Surrogate-model predictions

Ca(111)/RuO2(101) interface | ML-estimated r2SCAN+rVV10 (remark: this method has passed no lab check, and failed one on pairs that react) | separation work: 3.4 J/m^2
P2/c ScTaO4(010) on R-3c ScBO3(10-11) | ML-estimated r2SCAN+rVV10 | ideal work of separation (W_sep): 1.4 J/m^2